Calculated results with some random noise added

wurtzite GaN, As occupying one N site and substitutional C on the N site side by side / approximate HSE06 / transition level below conduction band (+2/+1): 2.88 eV
crystalline InGaZnO4, with Ga and Zn ordered in rows, Si_Ga-V_O complex / approximate HSE06 / binding energy (attraction positive) for Si_Ga(+1) + v_O(+2) → Si_Ga–v_O(+3): -0.54 eV
polar orthorhombic HfO2, Ta_Hf-Zr_Hf complex / approximate HSE06 / complex binding energy for total charge +1: -0.04 eV
monoclinic ZrO2 (P21/c), one Mg atom in place of a host Zr atom as a nearest neighbour of Ta on the Zr sublattice / approximate HSE06 / thermodynamic charge transition level (-1/-2) from the valence band: 4.65 eV
alpha-Al2O3 (R-3c), Ga_Al-V_Al pair / approximate HSE06 (remark: Ga_Al–v_Al can rearrange into a lower defect) / 0/-1 charge-state transition energy above the VBM: 1.06 eV
alpha-quartz SiO2 (P3221), carbon on the oxygen site next to tin on the silicon site / approximate HSE06 (remark: C_O–Sn_Si(-2) has rearranged away from the named sites) / ε(-1/-2) above the valence band maximum: 5.8 eV
β-Si3N4, Si substituting for N next to Ge on the Si sublattice / approximate HSE06 (remark: some electrons of Ge_Si–Si_N(-3) may be the host's own; Ge_Si–Si_N can rearrange into a lower defect) / E(-1/-3) − E_VBM: 5.69 eV